Estimates, from a fitted model

ML-estimated energy gap [electron volts]
Cs$_{2}$P$_{2}$PtSe$_{6}$: 1.55
TiNi$_{0.25}$Zn$_{0.75}$Nb$_{0.028}$O$_{3}$ (#148): 2.84
CsLaS1.9Br0.1: 3.67
FeCoO$_{3}$: 1.49
Na$_{2}$MoS$_{4}$: 2.17
Os$_{0.8}$Pd$_{0.2}$Sb$_{2}$: 0.20
KCd$_{4}$In$_{5}$Te$_{12}$: 1.33
Al0.64In0.13Ga0.23N0.95Ni0.05: 3.69
Eu$_{2}$FeSi$_{2}$Te$_{6}$O: 1.06
CeNH: 1.45
LaBiW2O9: 3.38
MnPTaO$_{5}$: 3.17
PF$_{3}$: 7.72
In$_{3}$KTe$_{5}$: 1.44
BaZrSe$_{2.26}$S$_{0.74}$: 1.38
AgBi$_{2.4}$Sb$_{3.6}$S$_{9}$: 1.14
EuZnSeS: 2.16
CsSiPS$_{4}$: 3.27
SnTa$_{1.84}$P$_{0.16}$O$_{6}$: 3.05
FeGeS: 0.42
PrNaSe$_{4}$ (#125): 1.58
FeCuTeO: 0.27
ScBN$_{2}$: 3.22
Na$_{5}$TeNO$_{4}$: 3.24
Cu$_{0.3}$Co$_{0.7}$AlBr$_{4}$: 3.14
Ba3Ge0.3Bi2.7Se8: 0.91
KCr$_{2}$FeO$_{8}$: 1.51
NaGe$_{3}$Tl$_{3}$Se$_{8}$: 1.78
Pb$_{0.84}$Sn$_{0.16}$O (#225): 2.10
NaBi3(BrS2)2: 1.50
K$_{0.08}$Rb$_{0.92}$CoS$_{2}$ (#71): 1.12
TlTbS$_{2}$: 1.98